ML estimates (not calculations)

ML-r²SCAN run on K6Na2SnRu3O12 (P-1, #2), at 300 K finished: ω at 90% κ_ph accumulation = 182 cm^-1
ML-r2SCAN+rVV10 run on Cs2NaPaTe4 (P2/m, #10), at 300 K finished: ω at 90% κ_ph accumulation = 80 cm^-1
ML-r²SCAN run on GeTi3O8 (P3221, #154), at 300 K finished: ω at 90% κ_ph accumulation = 242 cm^-1
ML-r2SCAN+rVV10 run on Sr2Mg2P3 (Pc, #7), at 300 K finished: ω at 90% κ_ph accumulation = 135 cm^-1
ML-r²SCAN run on CaZrGe2O7 (C2, #5), at 300 K finished: ω at 90% κ_ph accumulation = 317 cm^-1
ML-r2SCAN+U run on NaMoSiO5 (C2/c, #15), at 300 K finished: ω at 90% κ_ph accumulation = 377 cm^-1
ML-r²SCAN run on Ba2LaSc2CuNiSe8 (P21/m, #11), at 300 K finished: ω at 90% κ_ph accumulation = 110 cm^-1
ML-r²SCAN run on KNaLiPS4 (I-4), at 300 K finished: ω at 90% κ_ph accumulation = 163 cm^-1